* Mg4NiPt2Ge (R-3m): ML-r²SCAN Poisson ratio 0.352
* La7ScNi8B8 (R3): ML-r²SCAN reflectance (650 nm) 53.4 %
* hexagonal Fe$_2$KO$_4$ (P6$_3$22): ML-r2SCAN+U magnetisation 0.002 T
* monoclinic IrO$_6$PdSr$_3$ (C2/c): ML-r²SCAN Young's modulus 133 GPa
* trigonal Ba$_{10}$O$_{24}$P$_6$Se (P-3): ML-r²SCAN highest polar longitudinal frequency 1103 cm-1
* triclinic Ag$_3$Ca$_6$NbS$_9$Se (P-1): ML-r2SCAN and r2SCAN+rVV10 refractive index 2.73
* Ti2V9Pd (P4/mmm): ML-r²SCAN plasmonic quality −ε1/ε2 at 633 nm 0.15
* tetragonal AgGeInO$_4$ (I-4): ML-r²SCAN electron polaron binding 69 meV